# Approximate values from a learned model

silver hydrogen phosphate (P3_112), (11-22) facet | ML-r²SCAN | E_surf 0.45 J m-2
Pa2Mn6Nb2O17 (R-3), (10-11) facet | ML-r²SCAN | E_surf 1.00 J m-2
Ac8La4As6O27 (P1) | ML-HSE06 | high-frequency dielectric constant ε∞ 3.85
Cr2BeB2 (Cmmm), (041) surface | ML-r²SCAN | work function φ 4.86 eV
Pt6Sn5 (P2_1/m), (10-1) facet | ML-r²SCAN | work function φ 4.57 eV
amorphous SiO2/HfO2 with a mixed-oxide dipole layer (50% Be, 50% Te) | ML-r²SCAN (remark: a learned potential made the glass; this method failed a lab check; the HfO2 is largely crystalline) | Vth change -0.420 V
SrCaZnSb2 (Cmc2_1) | ML-HSE06 | estimated band gap 0.54 eV
Ag3Mn on amorphous ZrO2 | ML-r²SCAN (remark: a learned potential made the glass) | ideal work of separation with unrelaxed surfaces 0.67 J m-2
Ag (111)/BN (110) (zinc blende type) stack | ML-r2SCAN+rVV10 with HSE06 band edges | electron injection barrier 2.07 eV
tetragonal NbPd3 (001) grown on cubic SiGe (110) | ML-r2SCAN+rVV10 (remark: this method failed a lab check) | ideal work of separation (W_sep) 3.61 J m-2
MnCoB2 (Pmma), (110) surface | ML-r²SCAN | work function φ 4.91 eV
amorphous KPOx (K:P = 66:34) | ML-r2SCAN+rVV10 (remark: a learned potential made the glass) | formation energy per atom -2.42 eV per atom
Ba3SiS5 (Pnma), P on S's site | an ML model of the study of a defect (r2SCAN+rVV10, against HSE06's band edges) (remark: further charges may be stable) | defect formation energy at mid-gap under the most favorable growth conditions 0.92 eV
Co2GaB2 (Cmmm), (111) facet | ML-r²SCAN | work function φ 4.94 eV
ZrSnB (I4/m) | ML-r²SCAN | estimated band gap 0.00 eV
Hg0.5Zn0.3125Mg0.1875Se/Hg0.0625Mg0.9375S0.5625Te0.4375 interface on a (001) GaAs substrate | ML-HSE06 with spin–orbit coupling (remark: this method failed a lab check) | conduction band offset Ec(Hg0.0625Mg0.9375S0.5625Te0.4375) − Ec(Hg0.5Zn0.3125Mg0.1875Se) 1.28 eV
PdGe23N32 (R-3m) | ML-r²SCAN | electron effective mass m* 0.91 m0
Hf2TiAl4Ag2Pt11 (Pmm2), (112) facet | an ML model of the study of adsorption in HSE06+D4 (starting from r2SCAN's structures) | O adsorption energy (HSE06+D4) -0.96 eV
Mg8Cd23BiTe32 (P-42m) | ML-HSEsol | estimated band gap 0.58 eV
amorphous Zr–Si–B (18 at.% Zr, 44 at.% Si and 38 at.% B) | ML-r²SCAN (remark: a learned potential made the glass; the modulus is about 15% above a fully relaxed glass's) | E 139 GPa
CaGe0.5Sn0.5O3/K0.5Ag0.5Ta0.25Nb0.75O3 interface on a (001) CaTiO3 substrate | an ML model of a dielectric-dependent hybrid with spin–orbit coupling (remark: this method failed a lab check) | conduction band offset Ec(K0.5Ag0.5Ta0.25Nb0.75O3) − Ec(CaSn0.5Ge0.5O3) -1.26 eV
a-Hf0.6Ba0.4O1.6/Si3Ge gate stack | ML-r2SCAN with hybrid band edges (remark: a learned potential made the glass; this method failed a lab check) | conduction-band offset ΔEc (barrier for electrons) 1.84 eV
Si18Ni9Au2Cl (C2/m) | ML-r²SCAN | estimated band gap 0.00 eV
VMoAs4 (Cm), (20-3) facet | ML-r²SCAN | work function φ 4.82 eV
SrNiCuZn (R3m) | ML-r²SCAN | heat of formation -0.15 eV per atom
LaRh3 on InGaAs2(110) | ML-r²SCAN | interface energy E_int -0.42 J m-2
NaRaAs (Pnma) | ML-r²SCAN | modulus of rigidity (G) 18.6 GPa
Ir2P2S7 (P-1), (001) surface, from the bulk band edges | ML-r2SCAN+U | IP 6.02 eV
FrZn2Ga2AgO6 (C222_1), (101) facet | ML-r²SCAN | IP 4.90 eV
amorphous Al0.6Ce0.4O1.24N0.31 on Si | ML-r2SCAN with hybrid band edges (remark: a learned potential made the glass; this method failed a lab check) | conduction-band offset ΔEc (barrier for electrons) 0.81 eV
Cu (111)/Mo-ended tungsten carbide-type MoC (0001) stack | ML-r2SCAN+rVV10 (remark: this method failed a lab check) | separation work 3.99 J m-2
Tl4Al6SiS13 (I-4c2) | ML-r²SCAN | r2SCAN electronic dielectric constant 5.10